monoclinic ThZr$_3$Ta$_4$Ag$_4$O$_{20}$ (Pc); ML-r2SCAN+SOC; spin splitting Δ$_{CB}$ 0 meV
monoclinic Sc$_2$S (C2/m); ML-r2SCAN+rVV10; DOS(E$_F$) 0.6 per eV per atom
trigonal Mg$_4$Sc$_3$In$_6$Bi$_8$ (P31m); ML-r2SCAN+rVV10; mean imaginary part of the interband dielectric function from 800 to 2500 nm 28
trigonal BiGeSe$_3$ (P-31m); ML-r2SCAN+rVV10 shifted to the HSE06 gap; real part of the refractive index at 589 nm with the electric field perpendicular to c 4.4